* GdSc₁₇Al₁₇BN₃₆ [P2₁/c, no. 14]: ML-r2SCANh formation energy -1.74 eV per atom
* MgI₂ [P3̄m1, no. 164], temperature: 300: ML-r2SCAN+rVV10 mean lattice thermal conductivity with one isotope of each element at 300 K by the Boltzmann equation in r2SCAN 2.71 W/(m K)
* single-layer SnSe/Cd(0001): ML-r2SCAN+rVV10 unrelaxed work of separation 0.56 J/m²
* I4/mmm Sm2O2Te(102) on C2/m Ga2O3(100): ML-r2SCAN+rVV10 with HSE06 band edges (remark: 4f levels left out) valence offset (film less substrate) 3.45 eV
* Rh5BeAl4 [P4/mmm]: ML-r²SCAN bulk modulus 219 GPa
* BeHf/SiO₂ gate stack: ML-r²SCAN (remark: a learned potential made the glass; this method failed a lab check) effective work function 3.71 eV
* RbCoICl2 [P21/m]: ML-r2SCAN+U+rVV10 predicted band gap 2.74 eV
* Ca₃Al₂GeS₄ [Cm, no. 8]: ML-r²SCAN predicted band gap 0.99 eV